According to ML-r²SCAN, CsAg2F (P4/mmm, tetragonal) has a free-carrier plasma frequency of 3.4 eV.
At the ML-r2SCAN+rVV10 level, CeNdOsI (R3m, rhombohedral) shows a free-carrier plasma frequency of 1.6 eV.
At the ML-r²SCAN level, YbCuGa5 (P4/nbm) shows a free-carrier plasma frequency of 5.1 eV.
At the ML-r²SCAN level, Na2Mg3Al16Ag3 (P3m1, trigonal) shows a free-carrier plasma frequency of 4.9 eV.
According to ML-r²SCAN, Mg5Ga4Sn (P4/mmm, tetragonal) has a free-carrier plasma frequency of 9.1 eV.
According to ML-r²SCAN, Sr2FO6 (P4/mnc, tetragonal) has a free-carrier plasma frequency of 0.9 eV.
According to ML-r²SCAN, FeNi6Pd2 (C2/m, monoclinic) has a free-carrier plasma frequency of 5.5 eV.
At the ML-r²SCAN level, AgZn5Al4 (C2/m, monoclinic) shows a free-carrier plasma frequency of 7.9 eV.
At the ML-r²SCAN level, AuNiSr (Pnma, orthorhombic) shows a free-carrier plasma frequency of 2.9 eV.
According to ML-r²SCAN, LaCuNbF (P4/nmm) has a free-carrier plasma frequency of 3.4 eV.
At the ML-r²SCAN level, Al2PtGa2 (Cmc21, orthorhombic) shows a free-carrier plasma frequency of 5.0 eV.
According to ML-r²SCAN, Hf6RuIn2 (P-62m, hexagonal) has a free-carrier plasma frequency of 3.5 eV.
At the ML-r²SCAN level, ordered Ta0.5Nb0.5MoB2 (Amm2, orthorhombic) shows a free-carrier plasma frequency of 5.5 eV.
According to ML-r²SCAN, ZnZrP4 (P2/m) has a free-carrier plasma frequency of 2.1 eV.
According to ML-r²SCAN, Hf3Ti4MoRh2 (I4/mmm, tetragonal) has a free-carrier plasma frequency of 3.4 eV.
At the ML-r²SCAN level, Sr8Zn4Cu9Ag3 (Pmm2) shows a free-carrier plasma frequency of 4.0 eV.
According to ML-r²SCAN, Ba2Al8In2Pd7Au (Cmcm, orthorhombic) has a free-carrier plasma frequency of 4.2 eV.
At the ML-r²SCAN level, ordered ZrGe1.5Si0.5 (C2221, orthorhombic) shows a free-carrier plasma frequency of 4.9 eV.
At the ML-r²SCAN level, Cu3Sb2Te3 (Pmmn, orthorhombic) shows a free-carrier plasma frequency of 3.6 eV.
At the ML-r²SCAN level, Pd7AuAs2 (I4/mmm, tetragonal) shows a free-carrier plasma frequency of 4.6 eV.
According to ML-r²SCAN, ordered CuSe0.5S1.5 (Pm, monoclinic) has a free-carrier plasma frequency of 4.4 eV.
At the ML-r²SCAN level, La4BiSe3 (R-3m, rhombohedral) shows a free-carrier plasma frequency of 3.2 eV.
According to ML-r²SCAN, Co2FeSi (Imm2, orthorhombic) has a free-carrier plasma frequency of 5.6 eV.
According to ML-r²SCAN, AcCu6Si2Te9 (P2/m, monoclinic) has a free-carrier plasma frequency of 1.7 eV.